Throughout this document, values are a machine-learned model's estimates of what the named functional would produce, not calculations or measurements. Some random noise has been added.

Using ML-r²SCAN, we find that the minimum segregation energy (interface minus semiconductor interior, at the most favourable site) for an extra Pt atom between lattice sites at an interface site in the rhodium dioxide/SiGe(001) stack (remark: an idealized interface) is -2.32 eV.
Applied to substitutional S on the Si site at the boundary between silicon(001) and a film of Rh₂Ge (remark: an idealized interface), ML-r²SCAN gives the segregation energy (final minus initial energy as the dopant leaves the semiconductor interior for the best interface site) as -2.0 eV.
For one Co atom in an interstitial position at the boundary between SiGe(001) and a film of La₅Si₃ (remark: an idealized interface), ML-r²SCAN gives the interfacial dopant segregation energy as -2.5 eV.
Entry for the Fe_i defect at the TiPt₈ (relaxed from COD 1522696)/silicon(110) interface (remark: an idealized interface): ML-r²SCAN segregation energy (negative when the best interface site is more stable than a site inside the semiconductor) = -1.70 eV.
Here the interface segregation energy (lowest-energy interface site minus semiconductor bulk site) for Pt at an interstitial site placed at the Er₃Si₅-on-silicon(110) interface (remark: an idealized interface) is given by ML-r²SCAN as about -3.5 eV.
Density functional theory with ML-r²SCAN puts the segregation energy per dopant atom for interstitial Pt at the interface of rhenium (hcp) on germanium(001) (remark: an idealized interface) at -2.51 eV.
Density functional theory with ML-r²SCAN puts the best-site segregation energy (interface minus semiconductor interior) for Se substituting for Si at the interface between tantalum and silicon(110) (remark: an idealized interface) at about -2.1 eV.
ML-r²SCAN predicts the best-site segregation energy (interface minus semiconductor interior) for Mg substituting for Si located at the silicon(111)/triiron silicide (D03) boundary (remark: an idealized interface) to be -2.4 eV.
As for the a-Sc₀.₉Hf₀.₁O₁.₅₅/silicon(001) heterointerface hosting Zn substituting for Si (remark: an idealized interface; a learned potential made the glass), the segregation energy per atom (most stable interface position minus a position inside the semiconductor) with ML-r²SCAN comes out at -0.1 eV.
[ML-r²SCAN] The segregation energy (energy change on moving the dopant from inside the semiconductor to its most stable interface site) for one Nb atom in an interstitial position at the buried interface of iridium-covered silicon(111) (remark: an idealized interface) is about -3.3 eV.
Question: For a single Li interstitial at the silicon(110) face beneath a layer of tantalum carbide (remark: an idealized interface), what is the minimum segregation energy (interface minus semiconductor interior, at the most favourable site) in ML-r²SCAN? Answer: -1.0 eV.
Based on ML-r²SCAN, the segregation energy (minimum dopant energy over interface sites minus its energy within the semiconductor) for interstitial Hf where ytterbium meets germanium(110) (remark: an idealized interface) is estimated at about -3.43 eV.
In the case of a single Be atom replacing Si at the boundary between SiGe(110) and a film of thallium (remark: an idealized interface), the bulk-to-interface segregation energy from ML-r²SCAN is about -0.4 eV.
With the ML-r²SCAN functional, the energy of segregation (dopant at the optimal interface site minus dopant in the semiconductor) for an interstitial Na atom at an interface site in the strontium (fcc)/silicon(001) stack (remark: an idealized interface) works out to about -0.88 eV.
